# Approximate values from a learned model for known or invented materials (not calculations)

ML-DFT-HSE06 gives orthorhombic Ge2 Mg1 Na4 S6 (#24) an estimated electronic band gap of 3.51 eV.